Estimated by a model fitted to DFT

With ML-HSE06, we obtain for a nearest-neighbor pair of interstitial K and interstitial H in monoclinic HfO2 a pair binding energy for a Fermi level at the host's own trapped hole's level of -0.07 eV.
With ML-HSE06, we obtain for a complex of Hf replacing a W atom and Zn on the W site in 2H-WS2 a charge-conserving binding energy for Hf_W(-1) + Zn_W(0) → Hf_W–Zn_W(-1) of 0.72 eV.
Calculations on substitutional sulfur on the silicon sublattice beside potassium replacing a carbon atom in 3C-SiC with ML-predicted HSE06 yield a pair binding energy at total charge +1 of 2.9 eV.
With estimated HSE06, we obtain for As on N's site next to a vacancy of N in beta-Si3N4 a pair binding energy at total charge -1 of 1.45 eV.
With estimated HSE06, we obtain for C on O's site next to F on O's site in theta-Al2O3 (C2/m) a binding energy of the pair in charge state -1 of 2.02 eV.
Calculations on one P atom in place of a host Si atom immediately neighbouring the Cd-on-Si substitution in alpha-quartz SiO2 with ML-predicted HSE06 yield an association energy for Cd_Si(-2) + P_Si(-1) → Cd_Si–P_Si(-3) of -0.29 eV.
With surrogate HSE06, we obtain for the first-neighbour pair formed by the Ti_Zr substitutional defect and a single Se atom replacing O in HfZrO4 (Pc) (an ordered alloy) a binding energy (attraction positive) for Se_O(0) + Ti_Zr(0) → Se_O–Ti_Zr(0) of 0.68 eV.
With ML-estimated HSE06, we obtain for a complex of a C_N substitution and Si substituting for N in bulk hexagonal BN a binding energy for C_N(0) + Si_N(+2) → C_N–Si_N(+2) of 1.62 eV.
With surrogate HSE06, we obtain for Mg on Ga's site next to interstitial Fe in wurtzite GaN a binding energy of the neutral pair of 3.39 eV.
Calculations on a Sn_Ga substitution next to an extra, interstitial Na atom in CuAu-I ordered InGaAs2 (P-4m2) (an ordered alloy) with ML-estimated HSE06 yield a binding energy (positive if they attract) (Fermi level at the conduction band's bottom) of -0.29 eV.
With surrogate HSE06, we obtain for Ta occupying one Ga site and C occupying one Ga site side by side in beta-Ga2O3 (C2/m) a binding energy (positive if they attract) (C_Ga(+1) + Ta_Ga(0) → C_Ga–Ta_Ga(+1)) of 0.71 eV.
Calculations on Mg in place of one Zr atom beside Ag in place of one Zr atom in monoclinic ZrO2 with estimated HSE06 yield a binding energy (positive if they attract) (Ag_Zr(-1) + Mg_Zr(-2) → Ag_Zr–Mg_Zr(-3)) of 0.34 eV.
With ML-predicted HSE06, we obtain for Ta occupying one Ga site next to Cl at a site normally held by As in zinc-blende GaAs (F-43m) an energy gain upon Cl_As(0) + Ta_Ga(0) → Cl_As–Ta_Ga(0) of 0.79 eV.
With ML-estimated HSE06, we obtain for the vanadium interstitial complexed with the Cr interstitial in Si-I a pair binding energy (positive if bound) for (Cr_i–vanadium_i)^•• from Cr_i^• + vanadium_i^• of 0.33 eV.
Calculations on Ge on In's site next to Se on O's site in bixbyite In2O3 (Ia-3) with surrogate HSE06 yield a charge-conserving binding energy for Ge_In(+1) + Se_O(+6) → Ge_In–Se_O(+7) of -1.23 eV.
With surrogate HSE06, we obtain for substitutional iron on the lanthanum sublattice next to hafnium in place of one lanthanum atom in rhombohedral LaAlO3 a stabilization energy of the pair in Fe_La(-2) + Hf_La(0) → Fe_La–Hf_La(-2) of 0.44 eV.
Calculations on a complex of S at an O site and a Te_O substitution in wurtzite ZnO with surrogate HSE06 yield a E_B (neutral) of 0.06 eV.
With ML-predicted HSE06, we obtain for the O_N-Na_i complex in wurtzite AlN (P63mc) a binding energy, neutral complex from neutral partners of 2.01 eV.
With ML-predicted HSE06, we obtain for Ag on Ge's site next to Hf on Ge's site in quartz-type GeO2 a binding energy of the 0 complex of 0.64 eV.